crystal; space group; functional; result
CaWF5; P2_1/c; ML-r²SCAN+U and HSE06; high-frequency relative permittivity 2.20
MgGeN2; Cm; ML-HSE06; high-frequency relative permittivity 4.56
Mg6VO8; Fm-3m; ML-r²SCAN+U and HSE06; high-frequency relative permittivity 3.25
IrSbS; P2_13; ML-HSE06; high-frequency relative permittivity 13.2
Al2Zn2Ga4O11; R-3; ML-HSE06; high-frequency relative permittivity 3.50
actinium oxide; P6_2; ML-r2SCAN; electronic dielectric permittivity ε_el (r2SCAN meta-GGA) 3.96
Sr9Bi2Te6; Pnma; ML-r2SCAN; electronic dielectric permittivity ε_el (r2SCAN meta-GGA) 6.60
MgSe; P63/mmc; ML-HSE06; high-frequency relative permittivity 5.76
Sr2CaAl2P4; C2/m; ML-r2SCAN; high-frequency relative permittivity 7.91
SrLaBO4; I4mm; ML-r2SCAN; high-frequency relative permittivity 3.86
AgCuGa2Sn2S8; Imm2; ML-HSE06; high-frequency relative permittivity 6.89
silver bismuth sulfide; P2_1/m; ML-r2SCAN; electronic dielectric permittivity ε_el (r2SCAN meta-GGA) 11.8